Neural-network predictions for possibly hypothetical materials (not simulated directly)

| Compound | Space group | System | Method | Conduction band minimum below the vacuum level [eV] |
|---|---|---|---|---|
| (111) Sc$_{3}$TiO$_{6}$ surface | Ia$\bar{3}$ | from the bulk band edges | ML-r2SCAN+U | 2.9 |
| YIrO3 | Pnma | (001) surface, from the bulk band edges | ML-hybrid DFT (HSE06) | 2.6 |
| Cu2Sn2Br3S | C2 | (110) surface, from the bulk band edges | ML-r2SCAN+rVV10 | 4.1 |
| (11$\bar{1}$) LaBa(O$_{2}$)$_{2}$ surface | C2 | from the bulk band edges | ML-DFT (r2SCAN) | 3.5 |
| (0001) Tl$_{6}$K$_{3}$AlSb$_{4}$ surface | P6$_{3}$/mmc | from the bulk band edges | ML-r2SCAN+rVV10 | 2.6 |
| SiO2 | Ima2 | (110) surface, from the bulk band edges | ML-DFT (r2SCAN) | 3.2 |
| (110) Ag$_{2}$In$_{2}$S$_{3}$Se surface | C2 | from the bulk band edges | ML-hybrid DFT (HSE06) | 4.9 |
| (310) MgGeP$_{2}$ surface | I$\bar{4}$2d | from the bulk band edges | ML-DFT (r2SCAN) | 3.6 |
| (001) FeB$_{2}$ surface | Pnma | from the bulk band edges | ML-DFT (r2SCAN) | 4.1 |
| IrAs2 | P21/c | (010) surface, from the bulk band edges | ML-hybrid DFT (HSE06) | 4.6 |
| Mg2GeO4 | Fd-3m | (100) surface, from the bulk band edges | ML-r2SCAN+U | 5.2 |
| (100) MgGeO$_{3}$ surface | Pnma | from the bulk band edges | ML-hybrid DFT (HSE06) | 4.1 |
| (01$\bar{1}$2) CaSnF$_{6}$ surface | R$\bar{3}$ | from the bulk band edges | ML-DFT (r2SCAN) | 3.9 |
| (001) Sr$_{3}$Nb$_{2}$O$_{8}$ surface | C2/c | from the bulk band edges | ML-DFT (r2SCAN) | 1.4 |
| (10$\bar{2}$) Li$_{2}$Nb$_{2}$Zn$_{4}$In$_{4}$P$_{2}$O$_{21}$ surface | P2$_{1}$/c | from the bulk band edges | ML-hybrid DFT (HSE06) | 3.5 |
| (1$\bar{1}$0) TiCd$_{2}$Cu$_{4}$SiSe$_{8}$ surface | P1 | from the bulk band edges | ML-r2SCAN+rVV10 | 4.5 |